Machine-learning estimates, not calculations

1. TiAl (110)/SrNb2O6 (011) junction: surrogate r²SCAN+rVV10 (remark: this method failed a lab check: work of separation) work of interfacial separation 0.97 J/m^2
2. P63/mmc V2AlC(0001) on P63/mmc CuS(0001): surrogate r²SCAN+rVV10 work of interfacial separation 4.73 J/m^2
3. ThP (100)/WSi2 (001) junction: surrogate r²SCAN+rVV10 work of interfacial separation 1.98 J/m^2
4. Pnma PtGe(001) on P4/mmm MnPd(001): surrogate r²SCAN+rVV10 work of interfacial separation 2.86 J/m^2
5. Ag(001) on K-ended KMgF3(001) (cubic perovskite structure): surrogate r²SCAN+rVV10 (remark: this method failed a lab check: a work of adhesion's change between two substrates) work of separation (WoS) 0.3 J/m^2
6. Pm-3m FeNi3(100) on Cmc21 SrBi2Ta2O9(100): surrogate r²SCAN+rVV10 (remark: this method failed a lab check: work of separation) work of interfacial separation 2.22 J/m^2
7. hexagonal YSi2 (10-11)/Au (100) junction: surrogate r²SCAN+rVV10 work of interfacial separation 2.21 J/m^2
8. P4/mmm CoPt(001) on P42/mnm V8N(110): surrogate r²SCAN+rVV10 work of interfacial separation 5.15 J/m^2
9. Co2FeAl (110)/KErS2 (10-14) junction: surrogate r²SCAN+rVV10 (remark: this method failed a lab check: work of separation) work of interfacial separation 1.16 J/m^2
10. TaSe3 (001)/Mo5Si3 (100) junction: surrogate r²SCAN+rVV10 work of interfacial separation 1.84 J/m^2
11. Mo5Si3 (101)/Pt (111) junction: surrogate r²SCAN+rVV10 work of interfacial separation 4.92 J/m^2
12. NiGe (001)/Hf (0001) junction: surrogate r²SCAN+rVV10 work of interfacial separation 4.09 J/m^2
13. NiAl (111)/Nb6C5 (110) junction: surrogate r²SCAN+rVV10 work of interfacial separation 4.09 J/m^2
14. Fm-3m LaSb(100) on I4/mmm Rb2CaH4(001): surrogate r²SCAN+rVV10 (remark: this method failed a lab check: work of separation) work of interfacial separation 0.52 J/m^2
15. Li3Sb (110)/ZnSnP2 (110) junction: surrogate r²SCAN+rVV10 work of interfacial separation 1.18 J/m^2
16. Co2AlSi2 (11-20)/TiRu (100) junction: surrogate r²SCAN+rVV10 work of interfacial separation 4.07 J/m^2
17. Fd-3m PrPt2(110) on Fm-3m NaI(110): surrogate r²SCAN+rVV10 (remark: this method failed a lab check: work of separation) work of interfacial separation 0.74 J/m^2
18. Cmmm BiTi8O7(010) on Pnma NdBO3(100): surrogate r²SCAN+rVV10 (remark: this method failed a lab check: work of separation) work of interfacial separation 1.46 J/m^2
19. TaRu (101)/Zr2N2S (0001) junction: surrogate r²SCAN+rVV10 (remark: this method failed a lab check: work of separation) work of interfacial separation 3.21 J/m^2
20. CdCl2 (0001)/Ca3GeO (110) junction: surrogate r²SCAN+rVV10 work of interfacial separation 1 J/m^2
21. TiSi (210)/monoclinic HfZrO4 (001) [ferroelectric hafnia (100)] junction: surrogate r²SCAN+rVV10 (remark: this method failed a lab check: work of separation) work of interfacial separation 1.9 J/m^2
22. ThRh3 (100)/Mg (10-11) junction: surrogate r²SCAN+rVV10 work of interfacial separation 3.7 J/m^2
23. MnBi (10-10)/Zn2SnO4 (100) [spinel (110)] junction: surrogate r²SCAN+rVV10 (remark: this method failed a lab check: work of separation) work of interfacial separation 1.79 J/m^2
24. HfRu (100)/Ni3C (10-14) junction: surrogate r²SCAN+rVV10 work of interfacial separation 5.3 J/m^2
25. Ta2N (10-10)/NiSi3P4 (102) junction: surrogate r²SCAN+rVV10 (remark: this method failed a lab check: work of separation) work of interfacial separation 2.81 J/m^2
26. GaN (10−10) (wurtzite type)–Ir (001) interface: surrogate r²SCAN+rVV10 (remark: this method failed its lab check) work of separation (WoS) 3.02 J/m^2
27. Fm-3m ZrN(100) on P63/mmc Sr(10-11): surrogate r²SCAN+rVV10 work of interfacial separation 1.04 J/m^2
28. TaN (10-10) [P-6m2]/PdSi (011) junction: surrogate r²SCAN+rVV10 work of interfacial separation 1.52 J/m^2
29. TiSi2 (010) (C54 structure)–Mg (0001) interface: surrogate r²SCAN+rVV10 (remark: this method has passed no lab check, and failed one on pairs that react) work of separation (WoS) 1.74 J/m^2
30. Zr2InN (0001)/Ni3P (101) junction: surrogate r²SCAN+rVV10 work of interfacial separation 4.66 J/m^2
31. R-3 BiI3(0001) on Fm-3m CaF2(111): surrogate r²SCAN+rVV10 work of interfacial separation 0.2 J/m^2
32. Al(111) on TaN(10−11) (ε-TaN structure): surrogate r²SCAN+rVV10 (remark: this method has passed no lab check, and failed one on pairs that react) work of separation (WoS) 2.51 J/m^2